{"formula": "Co2PdRhO6", "sg": "R3", "xc": "ML-HSE06", "estimated bandgap energy [eV]": 1.31}
{"formula": "RbBS2", "sg": "R-3c", "xc": "ML-r²SCAN+rVV10", "remark": "without LO-TO splitting", "highest Γ-point phonon frequency [cm^-1]": 968}
{"formula": "Pm-3m YMg(110) on I-43d Bi4Si3O12(110)", "xc": "ML-r²SCAN+rVV10 with HSE06 band edges", "remark": "this method failed a lab check", "Schottky barrier height for electrons [eV]": 1.63}
{"formula": "NbIr2(10-10) slab", "sg": "P6_3/mmc", "xc": "ML-LDA", "workfunction [eV]": 4.86}
{"formula": "Ta4Co3", "sg": "P6/mmm", "case": "(11-23) surface", "xc": "ML-r²SCAN+rVV10", "workfunction [eV]": 4.36}
{"formula": "amorphous indium-magnesium-tellurium-selenium (17 at.% In, 16 at.% Mg, 61 at.% Te and 6 at.% Se)", "xc": "ML-r²SCAN with HSE06's shift", "remark": "a learned potential made the glass; this method failed a lab check", "estimated Tauc gap energy E_T [eV]": 1.09}
{"formula": "La0.8Si0.2O1.6 on single-layer WS2", "xc": "ML-r²SCAN with hybrid band edges", "remark": "a learned potential made the glass; this method failed a lab check", "conduction band offset (CBO, La0.8Si0.2O1.6 relative to WS2) [eV]": 3.45}
{"formula": "La6NTe5", "sg": "C2", "xc": "ML-r2SCAN", "G-modulus [GPa]": 28.6}
{"formula": "Ba10CaBH20O8", "sg": "Cc", "xc": "ML-r²SCAN+rVV10", "ΔE_f [eV atom⁻¹]": -1.41}
{"formula": "monolayer Bi2Te3 on Pt(100)", "xc": "ML-r²SCAN+rVV10", "work per unit area to rigidly separate the interface [J/m2]": 2.55}
{"formula": "Sr16Cu8O23(1-10) slab", "sg": "P-1", "case": "from the bulk band edges", "xc": "ML-HSE06", "ionization potential (IP) [eV]": 3.79}
{"formula": "NaAgMoO4(011) slab", "sg": "Imma", "case": "from the bulk band edges", "xc": "ML-HSE06", "ionization potential (IP) [eV]": 5.83}
{"formula": "BaIn2O4", "sg": "P2_1/m", "case": "point defect F_O, under the most favorable growth conditions for the defect", "xc": "ML-r²SCAN with HSE06 band edges", "remark": "further charges may be stable", "formation energy (E_F = E_g/2) [eV]": -0.27}
{"formula": "Pm-3n Nb3Sn(110) on Ia-3 La2O3(110)", "xc": "ML-r²SCAN+rVV10 with HSE06 band edges", "remark": "this method failed a lab check", "Schottky barrier height for electrons [eV]": 0.87}
{"formula": "SiO2/HfO2 (amorphous, oxide dipole layer with Ti/Sn = 75/25)", "xc": "ML-r2SCAN", "remark": "a learned potential made the glass; this method failed a lab check; the HfO2 is largely crystalline", "ΔV_th [V]": -0.130}
{"formula": "PdIn6Bi2", "sg": "P-62m", "xc": "ML-r²SCAN+rVV10", "G-modulus [GPa]": 10.4}
{"formula": "Zr2TiCo3NiSn3", "sg": "P3m1", "xc": "ML-PBEsol", "bulk modulus [GPa]": 153}
{"formula": "single-layer WS2 in contact with Mg(10-10)", "xc": "ML-r²SCAN+rVV10", "work per unit area to rigidly separate the interface [J/m2]": 0.50}
{"formula": "Y2MgNi16(02-21) slab", "sg": "R3m", "xc": "ML-r2SCAN", "E_surf [J/m2]": 2.08}
{"formula": "YSc7Ga8O24", "sg": "P2", "xc": "ML-HSE06", "optical permittivity ε_opt": 3.98}
{"formula": "Li2Mo3H(001) slab", "sg": "I-4m2", "xc": "ML-PBEsol", "workfunction [eV]": 2.94}
{"formula": "single-layer SnS in contact with Ni(100)", "xc": "ML-r²SCAN+rVV10 with HSE06 band edges", "remark": "this method failed a lab check", "Schottky barrier height for electrons [eV]": 0.69}
{"formula": "Mo3SiC2", "sg": "P63/mmc", "xc": "ML-r2SCAN", "estimated bandgap energy [eV]": 0.00}
{"formula": "tantalum-cobalt-phosphorus metallic glass (70 at.% Ta, 17 at.% Co and 13 at.% P)", "xc": "ML-r2SCAN", "remark": "a learned potential made the glass; the modulus is about 15% above a fully relaxed glass's", "E [GPa]": 173}